Approximate values from a learned model for materials that may not exist (not simulated directly)

compound  space group  method  remark  result
non-crystalline Ge–Te–S (44 at.% Ge, 7 at.% Te and 49 at.% S)  -  ML-r²SCAN+D3  a learned potential made the glass  formation energy -0.18 eV/atom
InCr3Se3  P6_3/m  ML-r²SCAN+D4  -  shear modulus 17.9 GPa
K2Th3Zn21Pd3Se31  P2_1/c  ML-HSE06 hybrid DFT  -  estimated band gap 1.10 eV
Fm-3m TiN(100) on P42/nmc ZrO2(001)  -  ML-r²SCAN+rVV10 with HSE06 band edges  this method failed a lab check  electron barrier 0.86 eV